The following values are all machine-learning estimates of the named functional's results, rather than calculations or measurements. Some random noise has been added.

ML-predicted HSE06 pair binding energy (energy of the isolated neutral defects minus that of the neutral pair) for a single H interstitial and La at a site normally held by Si on neighbouring sites in Si: 2.5 eV.
For a substitutional Mg atom and F occupying one Ge site side by side in Ge (Fd-3m), the pair binding strength (energy by which the neutral pair lies below its separate neutral constituents) at the ML-predicted HSE06 level of theory is 3.3 eV.
According to ML-predicted HSE06, the pair binding energy (energy of the isolated neutral defects minus that of the neutral pair) for interstitial H next to Re at a site normally held by Ge in germanium equals 2.0 eV.
The table lists the ML-predicted HSE06 pair dissociation energy (energy needed to split the neutral pair into isolated neutral defects) for a single Sr atom replacing Si paired with substitutional W on the Ge site at nearest-neighbour distance in SiGe, ordered as zinc blende (the real alloy is random) as 1.9 eV.
Within ML-predicted HSE06, the stepwise interstitial binding energy for an extra N atom between lattice sites bound to the vacancy-centred Al4V cluster in silicon (remark: all defects neutral) comes to 5.4 eV.
Going by ML-predicted HSE06, the pair stabilization energy (energy saved by combining two neutral defects into a neutral complex) for the nearest-neighbour pair of an empty Ge lattice site and the F_Ge substitutional defect in SiGe, ordered as zinc blende (the real alloy is random) should be 2.1 eV.
Turning to Ba at a site normally held by Si and interstitial B side by side in silicon, the ML-predicted HSE06 pair binding strength (energy by which the neutral pair lies below its separate neutral constituents) amounts to 3.6 eV.
Result for the Mo_i defect bound to a vacancy whose nearest neighbours include four N in Si (remark: all defects neutral), ML-predicted HSE06 level, interstitial trapping energy: 0.0 eV.
We report the ML-predicted HSE06 pair binding strength (energy by which the neutral pair lies below its separate neutral constituents) for interstitial vanadium paired with Be on the Ge sublattice at nearest-neighbour distance in SiGe, ordered as zinc blende (the real alloy is random) as 2.2 eV.
In the case of Br substituting for Si paired with the Mo interstitial at nearest-neighbour distance in Si (Fd-3m), the binding energy (cost of moving the two defects far apart, all species neutral) from ML-predicted HSE06 is about 1.91 eV.
Here the interstitial detachment energy (cost of moving the added interstitial far from the cluster, all species neutral) for the dopant-decorated vacancy Bi4V in silicon with interstitial Fe attached is given by ML-predicted HSE06 as about 0.8 eV.
The predicted binding energy for the Zn-on-Si substitution and one Ta atom in an interstitial position in adjacent positions in the SiGe (F-43m) lattice (remark: all defects neutral), using ML-predicted HSE06, is about 1.5 eV.
Here the complex binding energy (sum of the two neutral formation energies minus that of the neutral pair) for one W atom in an interstitial position in the first coordination shell of substitutional vanadium on the Ge site in SiGe, ordered as zinc blende (the real alloy is random) is given by ML-predicted HSE06 as 1.6 eV.
Method: ML-predicted HSE06; property: vacancy-dopant cluster binding energy (amount by which the neutral cluster lies below all its isolated neutral parts); structure: a dopant-vacancy complex of composition InBe3V in germanium; value: about 2.0 eV.
The ML-predicted HSE06 defect-pair binding energy (all species neutral, positive for attraction) for Ta on the Ge sublattice and Fe on the Ge sublattice in adjacent positions in the Ge (Fd-3m) lattice is about 2.24 eV.
Result for the complex formed when Cr at an interstitial site joins a vacancy with two Si on neighbouring lattice sites in Ge (Fd-3m), ML-predicted HSE06 level, interstitial binding energy (relative to the existing neutral cluster and a distant neutral interstitial, positive if bound): about 3.6 eV.
Result for a defect pair in SiGe (F-43m) with interstitial Fe next to the Pd interstitial, ML-predicted HSE06 level, pair binding energy (energy of the isolated neutral defects minus that of the neutral pair): about 1.14 eV.
Property: binding energy; system: interstitial Zr as a nearest neighbour of substitutional Br on the Ge site in germanium (remark: all defects neutral); ML-predicted HSE06 value: 2.75 eV.
